melt-quenched amorphous 59HfO₂–20MgO–21SiO₂ (mol%); ML-r2SCAN+rVV10 (remark: a learned potential made the glass); density 7.04 g/cm³
NdLa₂O₄Br (#123); ML-r²SCAN; electronic permittivity 4.12
lanthanum indate/BaSn₀.₅Ge₀.₅O₃, coherently strained to (001)-oriented NdGaO₃; an ML model of a dielectric-dependent hybrid+SOC (remark: this method failed a lab check); hole barrier from the first layer into the second 0.51 eV
Mg₃CoFeS₅ (#1); ML-r²SCAN (remark: without LO-TO splitting); highest zone-center phonon frequency 355 cm-1
RuBe₃ deposited on amorphous zirconia; ML-r²SCAN (remark: a learned potential made the glass; this method failed a lab check); effective work function 3.82 eV
CrCo₂CuGeS₆ (#121), at 300 K; ML-r²SCAN; isotopically pure lattice thermal conductivity 12.4 W/(m K)
film of platinum(001) on lithium carbonate (001); ML-r2SCAN+rVV10 with HSE06 band edges; electron barrier 4.86 eV
CdS0.6875Te0.3125/In0.0625Al0.6875Ga0.25Sb on AlSb(110); ML-HSE06+SOC (remark: this method failed a lab check); electron barrier from the first layer into the second 1.17 eV
SCo (#221), (210)-oriented surface; ML-r²SCAN; work function 5.23 eV
Na2ThF6 (P-62m); ML-r²SCAN; static dielectric constant 9.9
Ni2V2O7 (P21/c); ML-r²SCAN; hole mass 5.6 m_e
C₅H₉Fe₂NaO₆ (#2); ML-r2SCAN+rVV10; predicted band gap 2.12 eV